Machine-learning estimates, not calculations

ML-estimated HSE06 hybrid DFT gives the Fe_Hf-Hf_O associate in ferroelectric orthorhombic HfO2 (remark: shallow levels aren't counted) a (+5/+4) level relative to the valence band maximum of 1.83 eV.